Calculated results with some random noise added

Compound, Space group, System, Method, Remark, Result
monoclinic HfO2, P21/c, complex of Al in place of one Hf atom and an In atom occupying a Hf site, approximate HSE06, the host may rearrange around Al_Hf–In_Hf(0), E(0/-2) − E_VBM 1.33 eV
α-Al2O3, -, Hf occupying one Al site and Hf substituting for Al on neighbouring sites, approximate HSE06, -, -1/-2 thermodynamic level (from VBM) 8.29 eV